We used a machine-learned model to estimate what the named method would give for every value below; these are not calculations or measurements. Some random noise has been added.

For germanium with interstitial Co sitting right next to Bi on a host lattice site, the surrogate HSE06 binding energy (energy released when two neutral defects form a neutral pair) is 0.7 eV.
For Pd-ended delafossite-type PdCoO2(0001) covered first with C impurities at 1.2e15 cm⁻² and then with TiAl(101) (remark: this method has passed no lab check, and failed one on pairs that react), surrogate r2SCAN+rVV10 gives the relaxed film-substrate work of separation as 3.9 J/m².
Here the stepwise interstitial binding energy for an interstitial Li atom attached to a vacancy whose nearest neighbours include two Te in Si (remark: all defects neutral) is given by surrogate HSE06 as about 1.1 eV.
The entry for In at a site normally held by Si at the interface between TaGe2 (CrSi2 type) and Si(001) (remark: an idealized interface) records the surrogate r2SCAN segregation energy per dopant atom as -1.3 eV.
In surrogate HSE06, the pair dissociation energy (energy needed to split the neutral pair into isolated neutral defects) associated with substitutional Zr on the Si site as a nearest neighbour of Ta on the Si sublattice in Si is 2.13 eV.
Surrogate HSE06 predicts the defect binding energy (pair and separate parts all uncharged, positive means bound) for interstitial Cu adjacent to O at an interstitial site in zinc-blende GaSb to be about 0.7 eV.
Next is the K(110)/TiSi(001) (FeB structure) junction incorporating C impurities at 6.4e14 cm⁻² (remark: this method has passed no lab check, and failed one on pairs that react), where surrogate r2SCAN+rVV10 puts the relaxed separation work (lower of the values for leaving the impurity on the film or on the substrate) at 1.2 J/m2.
Modelling the interface between Cu(001) and MgCO3(10-14) (calcite structure) containing 9.9 atoms/nm² of F (remark: not checked against measurements) with surrogate r2SCAN, one finds that the relaxed film-substrate work of separation is 0.41 J/m2.
For a system consisting of a single H interstitial with a single Co interstitial as its nearest neighbour in MoS2 (P63/mmc), the surrogate HSE06 neutral-pair binding energy (positive when the pair is more stable than its separate neutral parts) is about 1.64 eV.
